These calculated values have been blurred a little, so none is exact

According to approximate HSE06, one S atom in place of a host O atom paired with a single Lu atom replacing Hf at nearest-neighbour distance in monoclinic HfO2 (remark: a level of Lu_Hf–S_O may be missing) has a binding energy when E_F lies at the conduction band's bottom of 0.09 eV.